Neural-network predictions (not simulated directly):

When Ba16FeLu7U8O48 [Fmmm] is calculated with ML-r²SCAN+U, the largest local moment is 3.66 Bohr magnetons.
We ran ML-r²SCAN+U on BaZnVF6 [C2] and found that its largest local moment is 2.24 Bohr magnetons.